| crystal | space group | system | functional | remark | result |
|---|---|---|---|---|---|
| gold sesquioxide (Au2O3) | Pccn, No. 56 | Mg-on-Au substitution, under the most favorable growth conditions for the defect | ML-r²SCAN with HSE06 band edges | further charges may be stable | defect formation enthalpy with the Fermi energy at midgap 1.43 eV |
| TaPd4Cu5 | P-1, No. 2 | - | ML-r2SCAN meta-GGA | - | predicted band gap 0.00 eV |
| GeS monolayer supported on TiTe2 | - | - | ML-r²SCAN+rVV10 with HSE06 band edges | this method failed a lab check | n-SBH 1.79 eV |
| elemental tin (Sn) | I4_1/amd, No. 141 | single molybdenum impurity atom | ML-r2SCAN meta-GGA | - | heat of solution with respect to the pure elemental solute 2.18 eV |
| film of Bi(0001) [R-3m] on CaGeN2(101) [I-42d] | - | - | ML-r²SCAN+rVV10 with HSE06 band edges | this method failed a lab check | n-SBH 2.47 eV |
| Rb3Ba2US6 | C2/m, No. 12 | vacancy on the Rb sublattice | ML-HSE06 hybrid DFT | further charges may be stable | trap level Et − Ev (0/-) 0.67 eV |
| Mg9Bi6PdPt2O24 | C2/m, No. 12 | - | ML-r2SCAN meta-GGA | - | predicted band gap 1.55 eV |
| ZnHg4Te2S3 | Aem2, No. 39 | - | ML-r²SCAN+rVV10 | - | ΔHf -0.27 eV atom⁻¹ |
| CoTaC2 | I4_1/amd, No. 141 | - | ML-r2SCAN meta-GGA | - | intrinsic resistivity at 300 K 32.1 μΩ-cm |
| non-crystalline 47.6HfO2–30.5PbO–13.4K2O–8.5Sc2O3 (mol%) | - | - | ML-r²SCAN with HSE06's shift | a learned potential made the glass; this method failed a lab check | predicted Tauc gap 3.47 eV |
| Cs2CdGeSe4 | Pca2_1, No. 29 | temperature: 300 | ML-r²SCAN+rVV10 | - | isotopically pure average lattice thermal conductivity at 300 K (r2SCAN, BTE) 0.37 W/mK |
| AuGeNbO5 | P4/mcc, No. 124 | - | ML-r²SCAN+rVV10 | - | ΔHf -1.75 eV atom⁻¹ |
| Ag12Zn11As12OsSe36 | Cm, No. 8 | - | ML-r²SCAN+rVV10 | - | ΔHf -0.29 eV atom⁻¹ |
| (11-23) La2Si2Ni15 surface | R-3m, No. 166 | - | ML-r2SCAN meta-GGA | - | surface energy γ 1.90 J/m² |
| Ga3Sn5S12 | Ia-3d | neutral S vacancy, S-rich | ML-r²SCAN+rVV10 | - | defect formation energy 0.88 eV |
| MgSiP2 | P41212 | Si vacancy | ML-r²SCAN with HSE06 band edges | further charges may be stable | trap level Et − Ev (+/0) 0.82 eV |